The numbers that follow are not calculations or measurements: all are machine-learned estimates of what the specified method would give. Some random noise has been added.

Estimated binding energy for neutral pair from neutral constituents (energy released on pairing) for Te on the N site complexed with a Fe interstitial defect in AlN (aluminum nitride) (ML-HSE06): 0.5 eV.
When a vacancy of O next to interstitial Ag in anatase TiO2 (I41/amd) is treated with ML-HSE06, the binding energy (positive if they attract) (between neutral defects) is 1.41 eV.
Evaluating the pairing energy (isolated defects minus complex) for neutral pair from neutral constituents for a vacancy of As next to interstitial F in cubic BAs (F-43m) with ML-HSE06 gives about 5.1 eV.
The value we adopt for the ML-HSE06 binding energy (positive if they attract) (between neutral defects) of a defect pair of an O vacancy and a Mo interstitial (V(O)–Mo(i)) in anatase (titanium(IV) oxide) is 0.61 eV.
Turning to Ag on Mo's site next to interstitial Ag in 2H-MoS2 (P63/mmc), the ML-HSE06 E$_{b}$ for neutral defects (positive means attraction) amounts to 1.6 eV.
Within the ML-HSE06 approximation, the binding energy E$_b$ (neutral pair from neutral constituents, energy released on pairing) for an arsenic–lithium defect pair ($\mathrm{As_{Ca}}$–$\mathrm{Li_{i}}$) in cubic CaF$_2$ takes the value about 0.94 eV.
For the pair dissociation energy (energy needed to split the neutral pair into isolated neutral defects) of a pair of adjacent defects in monolayer MoTe2 comprising a single scandium adatom and a single phosphorus atom replacing Mo, ML-HSE06 yields 3.7 eV.
